Machine-learning estimates, not calculations

According to ML-predicted r²SCAN+rVV10, PtSb (101̄0) deposited on CuSbS₂ (001) (remark: this method failed a lab check: work of separation) has a work of separation per unit area of 0.43 J m⁻². According to ML-predicted r²SCAN+rVV10, Pm-3n Cr3Si(100) on P213 RhSi(110) has a work of separation per unit area of 4.18 J m⁻². According to ML-predicted r²SCAN+rVV10, P6/mmm VB2(10-12) on Fm-3m LaS(100) has a work of separation per unit area of 2.2 J m⁻². At the ML-predicted r²SCAN+rVV10 level, BaCu₂O₂ (112) deposited on InS (010) shows a work of separation per unit area of 0.98 J m⁻². According to ML-predicted r²SCAN+rVV10, Ni(111) on WSi2(001) (molybdenum disilicide structure) (remark: this method has passed no lab check, and failed one on pairs that react) has an interface separation energy of 4.62 J m⁻². According to ML-predicted r²SCAN+rVV10, GaAs (111)A deposited on CaI₂ (0001) has a work of separation per unit area of 0.22 J m⁻². At the ML-predicted r²SCAN+rVV10 level, Ag (110) deposited on CoSn (101̄0) shows a work of separation per unit area of 2.57 J m⁻². According to ML-predicted r²SCAN+rVV10, Ccce AuSn4(010) on Pa-3 RuTe2(100) (remark: this method failed a lab check: work of separation) has a work of separation per unit area of 0.94 J m⁻². According to ML-predicted r²SCAN+rVV10, Fm-3m K2PtCl6(110) on Pm-3m BaSnO3(110) has a work of separation per unit area of 0.36 J m⁻². At the ML-predicted r²SCAN+rVV10 level, Pbam Ru5Si3(110) on P63/mmc Tm(0001) shows a work of separation per unit area of 4.34 J m⁻². At the ML-predicted r²SCAN+rVV10 level, the NiAl (110)/ZrO₂ (001) (baddeleyite structure) interface (remark: this method failed a lab check: a work of adhesion's change between two substrates) shows an interface separation energy of 1.26 J m⁻². At the ML-predicted r²SCAN+rVV10 level, V₂C (110) deposited on K₂PdCl₄ (001) (remark: this method failed a lab check: work of separation) shows a work of separation per unit area of 2.03 J m⁻². At the ML-predicted r²SCAN+rVV10 level, P-6m2 WC(10-10) on Fd-3m ZnAl2O4(111) (remark: this method failed a lab check: work of separation) shows a work of separation per unit area of 1.56 J m⁻². At the ML-predicted r²SCAN+rVV10 level, I4/mcm Ni2B(110) on C2/m AlNbO4(001) (remark: this method failed a lab check: work of separation) shows a work of separation per unit area of 1.25 J m⁻². According to ML-predicted r²SCAN+rVV10, SiO₂ (100) (P4₁2₁2) deposited on RbBr (110) has a work of separation per unit area of 1.57 J m⁻². At the ML-predicted r²SCAN+rVV10 level, Hf₂Si (211) deposited on SrF₂ (111) (remark: this method failed a lab check: work of separation) shows a work of separation per unit area of 0.96 J m⁻². At the ML-predicted r²SCAN+rVV10 level, Fm-3m Pt(110) on P-1 CaGe2O5(100) (remark: this method failed a lab check: work of separation) shows a work of separation per unit area of 1.06 J m⁻². According to ML-predicted r²SCAN+rVV10, the Ga (010)/C (0001) (graphite structure) interface (remark: this method failed its lab check) has an interface separation energy of 0.28 J m⁻². According to ML-predicted r²SCAN+rVV10, ErMg (111) deposited on SiC₂N₄ (111) (remark: this method failed a lab check: work of separation) has a work of separation per unit area of 2.12 J m⁻². According to ML-predicted r²SCAN+rVV10, ZnRh₂O₄ (111) deposited on CaSO₄ (100) has a work of separation per unit area of 0.78 J m⁻². According to ML-predicted r²SCAN+rVV10, IrGe (001) deposited on ThNi₂ (101̄0) has a work of separation per unit area of 3.54 J m⁻². According to ML-predicted r²SCAN+rVV10, Pt (100) deposited on SrMg₂Sb₂ (101̄1) (remark: this method failed a lab check: work of separation) has a work of separation per unit area of 2.54 J m⁻². At the ML-predicted r²SCAN+rVV10 level, PdCoO₂ (0001) deposited on BaMoO₄ (101) (remark: this method failed a lab check: work of separation) shows a work of separation per unit area of 1.19 J m⁻². According to ML-predicted r²SCAN+rVV10, Ti₃InN (110) deposited on Po (100) has a work of separation per unit area of 2.81 J m⁻².